Rough figures, taken from calculations and perturbed at random

| compound | system | functional | 0/-2 level, VBM-referenced [eV] |
|---|---|---|---|
| monoclinic HfO2 | substitutional Y on the Hf site paired with C substituting for O at nearest-neighbour distance | approximate HSE06 | 3.09 |